Estimated by a model fitted to DFT

With surrogate HSE06, we obtain for the Hf-O pair (Hfᵢ–Oᵢ) in monoclinic hafnium dioxide a binding energy (positive if they attract) (Hf_i(+4) + O_i(-2) → Hf_i–O_i(+2)) of 2.76 eV.
With estimated r2SCAN, we obtain for In migration by the vacancy mechanism in CoSi2 (Fm-3m) (fluorite-type, on Si's site, paired with a vacancy of Si) a migration barrier of 2.21 eV.
With estimated HSE06, we obtain for the Si-vacancy pair (Si_Sn–V_Sn) in rutile tin(IV) oxide (P4₂/mnm, no. 136) a binding energy (positive if they attract) (Si_Sn(0) + v_Sn(-3) → Si_Sn–v_Sn(-3)) of 0.98 eV.
Calculations on a vacancy of Ge next to interstitial Cu in diamond-cubic Ge (Fd-3m) with estimated HSE06 yield a binding energy (positive if they attract) (v_Ge(-4) + Cu_i(+1) → v_Ge–Cu_i(-3)) of 1.71 eV.
With ML-estimated HSE06, we obtain for the Nb-Se pair (Nb_Al–Se_O) in alpha-aluminium oxide (R3̄c, no. 167) a binding energy (positive if they attract) (Fermi level at the valence band's top) of -1.44 eV.
With ML-r2SCAN, we obtain for Si diffusing interstitially in trigonal lanthanum(III) oxide (P3̄m1, no. 164) (hexagonal, q = -2) a migration barrier of 1.14 eV.
Calculations on V_Pt-mediated Ag_Pt diffusion in cubic platinum (Fm3̄m, no. 225) (fcc) with estimated r2SCAN yield a migration barrier of 1.4 eV.
Calculations on Al on Si's site next to interstitial N in 4H-SiC (P63mc) with ML-HSE06 (remark: shallow levels aren't counted) yield a transition level above valence band (-1/-2) of 2.65 eV.
With ML-estimated HSE06, we obtain for the La-vacancy pair (La_Ga–V_Ga) in wurtzite gallium mononitride a binding energy (positive if they attract) (Fermi level at the valence band's top) of 1.75 eV.
Calculations on Al on Ge's site next to a vacancy of Ge in zinc-blende SiGe (F-43m) (an ordered alloy) with estimated HSE06 (remark: shallow levels aren't counted) yield a transition level below conduction band (-1/-2) of 0.31 eV.
Calculations on the C-La pair (C_O–La_Ga) in beta-gallia (C2/m, no. 12) with surrogate HSE06 yield a binding energy (positive if they attract) (C_O(+4) + La_Ga(0) → C_O–La_Ga(+4)) of -0.07 eV.
With ML-estimated HSE06, we obtain for the Hf-Mg pair (Hf_Sc–Mg_Sc) in cubic scandium(III) oxide (Ia3̄, no. 206) a binding energy (positive if they attract) (between neutral defects) of 4.9 eV.
With ML-estimated HSE06, we obtain for Ca on Be's site next to Cu on Be's site in wurtzite BeO (P63mc) (remark: shallow levels aren't counted) a transition level above valence band (+2/+1) of 0.02 eV.
With ML-estimated HSE06, we obtain for the Y-Zn pair (Y_Ga–Zn_Ga) in ZB gallium monoarsenide a binding energy (positive if they attract) (Y_Ga(0) + Zn_Ga(-1) → Y_Ga–Zn_Ga(-1)) of 0.03 eV.
With ML-predicted HSE06, we obtain for Fe on Si's site next to a vacancy of Si in diamond cubic Si (Fd-3m) a binding energy (positive if they attract) (Fe_Si(+1) + v_Si(0) → Fe_Si–v_Si(+1)) of 1.67 eV.
Calculations on C diffusing interstitially in hexagonal trisilicon tetranitride (P6₃/m, no. 176) (β-phase, q = -2) with surrogate r2SCAN yield a migration barrier of 1.01 eV.